Estimates, from a fitted model

# ML-estimated Poisson's ratio σ; ML-estimated highest Raman-active frequency [cm⁻¹]
MnAlIr2: 0.30 331
MgSnAs2 (I-42d): 0.31 301
Co3ZnB2: 0.27 647
Dy1.75Tb0.25S3: 0.30 341
CuMoPbO4: 0.29 861
NaHfHO: 0.24 1299
ZrSnSe: 0.25 221
YBrO (P4/nmm): 0.24 529
Cr2Mo: 0.28 331
Ba4Ca2CrN7W: 0.29 875
HfC0.9283Ge0.0387: 0.18 553
Eu0.4Ca0.6: 0.26 136
Ga0.7Si0.3: 0.25 330
Pt5Cu6: 0.34 245
Ge4SSe3: 0.23 281
ScPr2: 0.28 163